NiSi2 (111) contact to 1L ZrS2 by ML-r²SCAN+rVV10 => work of separation without relaxation 0.72 J m-2